Learned estimates of DFT results for real and hypothetical materials (not simulated directly).

PtSc (2 1 0) in Pnma by ML-DFT-r2SCAN => E_surf 1.35 J/m^2
Mg₃Cu₅Zr₂ (1 1 0) in Cmc2₁ by ML-DFT-r2SCAN => E_surf 1.41 J/m^2